Provenance: each value below was estimated by a machine-learned model emulating the named method, and none was calculated or measured. Some random noise has been added.

When a single Ge atom replacing Si at the buried interface of HfGe-covered Si(100) (remark: an idealized interface) is treated with ML-estimated r2SCAN, the segregation energy (negative when the best interface site is more stable than a site inside the semiconductor) is 0.4 eV.
Evaluating the bulk-to-interface transfer energy (dopant energy at the best interface site minus that in the semiconductor) for an interstitial Ni atom at the junction of Cu (fcc) and SiGe(110) (remark: an idealized interface) with ML-estimated r2SCAN gives -1.3 eV.
We consider Sb on a host lattice site at the plane of contact between PtSn4 (relaxed from COD 1522862) and SiGe(110) (remark: an idealized interface), for which the ML-estimated r2SCAN segregation energy (best interface site versus semiconductor bulk, negative values favour pile-up) is about -1.7 eV.
In the ML-estimated r2SCAN description of the YPb2/Si(100) heterointerface hosting a single Zr interstitial (remark: an idealized interface), the segregation energy (best interface site versus semiconductor bulk, negative values favour pile-up) is -1.19 eV.
Going by ML-estimated r2SCAN, the segregation energy (negative when the best interface site is more stable than a site inside the semiconductor) for the Cu interstitial at the plane of contact between Be and Si(110) (remark: an idealized interface) should be about -1.28 eV.
Our ML-estimated r2SCAN estimate of the segregation energy (energy change on moving the dopant from inside the semiconductor to its most stable interface site) for Al at an interstitial site at the plane of contact between Ti2Ga3 and Si(100) (remark: an idealized interface) is -2.2 eV.
The ML-estimated r2SCAN result for the energy of segregation (dopant at the optimal interface site minus dopant in the semiconductor) of interstitial Mn at the Sr/Si(111) interface (remark: an idealized interface) is -0.8 eV.
Using ML-estimated r2SCAN, we find that the segregation energy per atom (most stable interface position minus a position inside the semiconductor) for N on a host lattice site at the buried interface of RhSi-covered Si(110) (remark: an idealized interface) is -2.0 eV.
The ML-estimated r2SCAN value of the minimum segregation energy (interface minus semiconductor interior, at the most favourable site) for the Lu5Si3 (relaxed from COD 7222809)/Si(100) heterointerface hosting an interstitial N atom (remark: an idealized interface) is about -2.10 eV.
For reference, the ML-estimated r2SCAN best-site segregation energy (interface minus semiconductor interior) for an interstitial Ru atom located at the Si(110)/Nb3Pt (relaxed from COD 1538015) boundary (remark: an idealized interface) is -2.4 eV.
The value we adopt for the ML-estimated r2SCAN bulk-to-interface transfer energy (dopant energy at the best interface site minus that in the semiconductor) of a single Fe interstitial placed at the ErS-on-Si(111) interface (remark: an idealized interface) is about -0.73 eV.
[ML-estimated r2SCAN] The segregation energy (minimum dopant energy over interface sites minus its energy within the semiconductor) for the Ni_i defect where a-Zr0.8Sc0.2O1.9 meets Ge(100) (remark: an idealized interface; a learned potential made the glass) is 0.49 eV.
We report the ML-estimated r2SCAN interface segregation energy (lowest-energy interface site minus semiconductor bulk site) for an extra Mn atom between lattice sites in the interfacial region of PtGe2/Si(100) (remark: an idealized interface) as -0.9 eV.
For a system consisting of interstitial vanadium at the buried interface of Ni3Ge-covered Ge(100) (remark: an idealized interface), the ML-estimated r2SCAN best-site segregation energy is -3.14 eV.
The ML-estimated r2SCAN result for the interfacial dopant segregation energy of a single vanadium interstitial placed at the BaGe-on-Si(111) interface (remark: an idealized interface) is about -1.35 eV.
For the energy of segregation (dopant at the optimal interface site minus dopant in the semiconductor) for TiPt8 (relaxed from COD 1522696) on Si(110) with the Fe interstitial at the interface (remark: an idealized interface), the ML-estimated r2SCAN value is about -1.5 eV.
The short answer is that the ML-estimated r2SCAN segregation energy per atom (most stable interface position minus a position inside the semiconductor) for substitutional Zn in the interfacial region of Ta2Si/Si(100) (remark: an idealized interface) is -1.7 eV.
In the case of a single Al atom replacing Ge located at the Ge(100)/a-Sc0.9Si0.1O1.55 boundary (remark: an idealized interface; a learned potential made the glass), the interfacial segregation energy (energy at the preferred interface site, taking the semiconductor interior as zero) from ML-estimated r2SCAN is about -1.75 eV.
